SrCaCoN$_2$ (Ama2), N self-interstitial
functional: ML-HSE06
remark: further charges may be stable
(0/-) thermodynamic transition level above the valence band edge: 1.13 eV

Ga$_{0.6875}$Al$_{0.3125}$Sb/InP heterojunction, (001) orientation, at the in-plane lattice constant of GaAs$_{0.3125}$Sb$_{0.6875}$
functional: ML-HSE06 + SOC
remark: this method failed a lab check
valence band offset ΔE$_v$ (positive if lower in the second layer): 1.00 eV

In0.25Ga0.75As0.1875Sb0.8125/In0.625Al0.125Ga0.25As on Al0.9375Ga0.0625Sb(001)
functional: ML-HSE06 + SOC
remark: this method failed a lab check
conduction band offset ΔE$_c$ (positive if lower in the first layer): -0.40 eV

Ba4La2RuTaN12 (C2/m), neutral Ba vacancy, Ba-rich
functional: ML-r2SCAN
defect formation enthalpy ΔH$_f$: 4.18 eV